Machine-learning estimates, not calculations

At the surrogate r2SCAN level, vacancy-assisted diffusion of substitutional O on Ge sites in germanium (charge state -1) shows a migration barrier of 1.19 eV.
At the ML-HSE06 level, a Ge dopant on a Si site neighboring an interstitial Cl atom in zircon-type hafnium orthosilicate (remark: shallow levels aren't counted) shows an E(2+/+) - E_VBM of 0.58 eV.
At the ML-HSE06 level, B on Hf's site next to W on Hf's site in monoclinic HfO2 [P21/c] shows an Eb for Fermi energy at the conduction band edge (energy released on pairing) of -0.38 eV.
At the ML-HSE06 level, C on N's site next to Ta on Si's site in Si2N2O [Cmc21] shows an Eb for C_N′ + Ta_Si′ -> (C_N–Ta_Si)′′ (energy released on pairing) of -0.64 eV.